Cu3TbS3 in R-3
functional: ML-r²SCAN
effective mass of a hole (m*h): 0.73 m0

Fe2Cr4Mg3Se2S3 in P1
functional: ML-r²SCAN+rVV10
remark: without LO-TO splitting
highest phonon wavenumber at q = 0 (without LO–TO splitting): 371 cm-1

Ir2Au3Re2 in C2/m
functional: ML-r²SCAN
estimated energy band gap: 0.00 eV

PtCa2H4 in Cmcm
functional: ML-r²SCAN
bulk elastic modulus: 54 GPa

InAgMgCa in Ibam
functional: ML-r²SCAN
E_f: -0.31 eV atom⁻¹

NbRh deposited on H-terminated diamond(001)
functional: ML-r²SCAN
specific interfacial energy: 2.37 J/m²

TiAl deposited on SiGe(001)
functional: ML-r²SCAN
specific interfacial energy: 0.41 J/m²

β-AlIn0.25Ga0.75O3/β-AlIn0.5Ga0.5O3 interface (substrate: β-Al0.25Ga1.75O3(001))
functional: an ML model of a dielectric-dependent hybrid + SOC
remark: this method failed a lab check
valence band offset (first layer relative to the second layer): -0.21 eV